ML-r2SCAN predicts that Hf₄ZrSc₆Ti (space group No. 99) has an interband ε2 (3 eV) of 13.0. ML-r2SCAN gives Y₈PtZn₂ (space group No. 12) an interband ε2 (3 eV) of 9.5. ML-r2SCAN predicts that Hf₁₁Nb₅N₁₆ (space group No. 187) has an interband ε2 (3 eV) of 9.1. ML-r2SCAN predicts that Hf2CoUC4 (space group P2/m) has an interband ε2 (3 eV) of 12.9. ML-r2SCAN gives La4CuBiTe (space group I4/mcm) an interband ε2 (3 eV) of 9.3. ML-r2SCAN+rVV10 predicts that Ni₂BiSe₆ (space group No. 12) has an interband ε2 (3 eV) of 12.5. ML-r2SCAN predicts that In₂Cu₂Pt₃Au (space group No. 65) has an interband ε2 (3 eV) of 10.9. ML-r2SCAN gives La₃Zn₃Ge₇Ir₂Pd₄ (space group No. 174) an interband ε2 (3 eV) of 12.5. ML-r2SCAN gives SrAg3Si2 (space group Pmna) an interband ε2 (3 eV) of 11.2. ML-r2SCAN gives La₂RhPtMn₆ (space group No. 225) an interband ε2 (3 eV) of 13.6. ML-r2SCAN predicts that ZrNiRh₂ (space group No. 123) has an interband ε2 (3 eV) of 30.0. ML-r2SCAN predicts that Rh₂Zn₅Ga (space group No. 55) has an interband ε2 (3 eV) of 11.3. ML-r2SCAN gives ScWMo (space group No. 194) an interband ε2 (3 eV) of 18.8. ML-r2SCAN predicts that YTa₂₁Ni₃P₈Pd₆ (space group No. 129) has an interband ε2 (3 eV) of 16.4. ML-r2SCAN gives Zn₅F₄Sr (space group No. 123) an interband ε2 (3 eV) of 3.77. ML-r2SCAN predicts that ScCo4Sn (space group F-43m) has an interband ε2 (3 eV) of 14.2.